Surrogate-model predictions

ML-r²SCAN+rVV10 gives body-centered tetragonal In(110)/monoclinic Sc2Si2O7(110) (remark: this method failed a lab check: work of separation) a work of separation (WoS) of 0.37 J/m2.